Machine-learning estimates, not calculations

ML-r2SCAN+rVV10 gives Pnma Ru2Si (001) with a P6_3/mmc Hf (0001) overlayer a W_sep of 5.01 J/m^2.
ML-r2SCAN+rVV10 gives I4/mmm Th2N2Te (101) with a Pnma Fe3C (110) overlayer (remark: this method failed a lab check: work of separation) a W_sep of 1.42 J/m^2.